Surrogate-model predictions

C49 hafnium digermanide (010)/trigonal V₆C₅(0001) junction by ML-r2SCAN+rVV10 -> work of separation 3.97 J/m²
hexagonal rhenium(0001)/cubic ScPd₃(111) junction by ML-r2SCAN+rVV10 -> work of separation 4.5 J/m²
CdI2-type palladium ditelluride (0001)/orthorhombic tungsten ditelluride (001) junction by ML-r2SCAN+rVV10 -> work of separation 0.34 J/m²
Fm-3m Rh(110) on Pm-3m PrHg(111) by ML-r2SCAN+rVV10 -> work of separation 4.01 J/m²
NaCl-type sodium iodide (100)/trigonal SrZn₂P₂(101̄1) junction by ML-r2SCAN+rVV10 -> work of separation 0.28 J/m²
orthorhombic cadmium diphosphide (010)/tetragonal Ca₄As₂O(001) junction by ML-r2SCAN+rVV10 -> work of separation 0.8 J/m²
vanadium(110)/tungsten monoboride (112) stack by ML-r2SCAN+rVV10 (remark: this method has passed no lab check, and failed one on pairs that react) -> work of separation 5.48 J/m²
I4/mcm TiSb2(112) on P63/mmc InSe(0001) by ML-r2SCAN+rVV10 (remark: this method failed a lab check: work of separation) -> work of separation 0.38 J/m²
nickel(111)/yttrium hexaboride (111) stack by ML-r2SCAN+rVV10 (remark: this method has passed no lab check, and failed one on pairs that react) -> work of separation 3.14 J/m²
orthorhombic palladium diselenide (001)/hexagonal KSnAs(101̄0) junction by ML-r2SCAN+rVV10 -> work of separation 0.67 J/m²
B1 lithium fluoride (100)/cubic zinc aluminate (110) junction by ML-r2SCAN+rVV10 -> work of separation 0.68 J/m²
R-3m Y2C(0001) on P63/mmc Tc(10-10) by ML-r2SCAN+rVV10 -> work of separation 3.36 J/m²
cubic boron arsenide (110)/tetragonal KInTe₂(100) junction by ML-r2SCAN+rVV10 -> work of separation 0.5 J/m²
bcc cesium(111)/trigonal Ti₆O(0001) junction by ML-r2SCAN+rVV10 -> work of separation 0.85 J/m²
L12 TmIn₃(100)/tetragonal PaAs₂(001) junction by ML-r2SCAN+rVV10 -> work of separation 1.46 J/m²
monoclinic barium bismuthate (111)/tetragonal InGaSb₂(112) [zincblende (110)] junction by ML-r2SCAN+rVV10 -> work of separation 1.45 J/m²
cubic Cu₃Au(100)/tetragonal AlInAs₂(001) [zincblende (100)] junction by ML-r2SCAN+rVV10 (remark: this method failed a lab check: work of separation) -> work of separation 1.78 J/m²
P63/mmc MnAs(10-10) on Pnma SrH2(100) by ML-r2SCAN+rVV10 (remark: this method failed a lab check: work of separation) -> work of separation 1.01 J/m²
tetragonal CsAgO(100)/zircon-type yttrium orthovanadate (110) junction by ML-r2SCAN+rVV10 -> work of separation 0.66 J/m²
F-43m NiMnSb(110) on Cmcm ScGe(010) by ML-r2SCAN+rVV10 -> work of separation 2.09 J/m²
body-centered cubic sodium(100)/orthorhombic titanium digermanide (111) junction by ML-r2SCAN+rVV10 -> work of separation 1.02 J/m²
tetragonal copper gallium sulfide (110)/cubic cadmium selenide (110) junction by ML-r2SCAN+rVV10 -> work of separation 0.35 J/m²
hexagonal beryllium(0001)/cubic cesium lead chloride (100) junction by ML-r2SCAN+rVV10 (remark: this method failed a lab check: work of separation) -> work of separation 0.46 J/m²
tetragonal diplatinum silicide (112)/cubic ruthenium aluminide (110) junction by ML-r2SCAN+rVV10 -> work of separation 3.65 J/m²